Approximate values from a learned model (not simulated directly).

With ML-r²SCAN, we obtain for Cs3P4H12F3 [I-43d] an ionic dielectric constant of 2.88.

Calculations on Au3Co3RhLa8 [Cm] with ML-r²SCAN yield an intensity reflection coefficient at 550 nm of 54.7 %.

Calculations on ScCo4Au [F-43m] with ML-r²SCAN yield a V/N of 13.4 A^3/atom.

Calculations on Mn3UKSbO12 [R3] with ML-r2SCAN+U yield a m_h* (ab plane) of 9.8 m_e.